# Learned estimates of DFT results for known or invented materials

Formula, Symmetry, Case, Functional, Remark, Result
Ni(111)/TiAl-terminated Ti₃AlN(111) interface, -, -, ML-r2SCAN+rVV10, this method failed a lab check, work of separation W_sep 5.2 J/m²
Mg5CdSe6, C2/m, (001) surface, ML-r²SCAN, -, VBM depth below vacuum 5.7 eV
S₆H₄F₃O, "P2₁2₁2₁, No. 19", -, ML-r2SCAN+rVV10, -, average electron effective mass 5 m_0
Y₆MgCu₂₂, "Imm2, No. 44", -, ML-BEEF-vdW, -, ΔHf -0.2 eV/atom
Rb2TeO4, Pnma, (101) surface, ML-r²SCAN, -, VBM depth below vacuum 5.7 eV
TaNi₃/GaN(0001), -, -, ML-r2SCAN with HSE06 band edges, this method failed a lab check, Schottky barrier height for electrons 0.9 eV
monolayer HfSe2 on In(001), -, -, ML-r2SCAN+rVV10 with HSE06 band edges, this method failed a lab check, Schottky barrier height for electrons 0.2 eV
omega-Hf, -, dilute Al impurity, ML-r²SCAN, -, E_sol relative to the pure solute element -0.5 eV
a-Hf-Sc-O (cation ratio Hf:Sc = 77:23), -, -, ML-r2SCAN+rVV10, a learned potential made the glass, formation energy -3.8 eV/atom
amorphous La67Te27N6 oxide, -, -, ML-r2SCAN+rVV10, a learned potential made the glass, Young's modulus (Y) 61 GPa
HfTi2N4, Pnma, -, ML-r²SCAN, -, G-modulus 144 GPa
amorphous Si75Th16Ca9 oxynitride with 59% N, -, -, ML-r²SCAN, a learned potential made the glass, static dielectric constant 10